Estimates, from a fitted model

It is known that potassium hexafluorostannate has an ML-estimated elastic stiffness c_12 of 17.3 GPa.

Importantly, the ML-estimated elastic constant c12 of Ti0.83Zr0.17C0.94 (space group Fm-3m) is 127 GPa.

The ML-estimated elastic constant C12 of KPrY2O5, for what it's worth, is 75 GPa.